formula, functional, remark, separation work [J/m2]
I41/amd YSi2(103) on F-43m CdTe(110), ML-r2SCAN+rVV10, this method failed a lab check, 0.6
Nb(110) on a TiSi2(111) [Fddd] substrate, ML-r2SCAN+rVV10, this method failed a lab check, 3.8
Ga4GeO8(001) on a CuInTe2(110) substrate, ML-r2SCAN+rVV10, this method failed a lab check, 0.8
Fddd TiSi2(001) on P-4m2 HgCdTe2(001) [zincblende (100)], ML-r2SCAN+rVV10, this method failed a lab check, 1.0
Ti3O(0001) on a Ti5Se4(100) substrate, ML-r2SCAN+rVV10, this method failed a lab check, 2.2
Im-3m Mo(100) on I4/mmm La2O2Te(101), ML-r2SCAN+rVV10, this method failed a lab check, 1.4
"Dy2O3(110) on a SnO2(100) substrate, fit 2", ML-r2SCAN+rVV10, this method failed a lab check, 1.3
PbTi3O7(001) on a β-Co(100) substrate, ML-r2SCAN+rVV10, this method failed a lab check, 1.7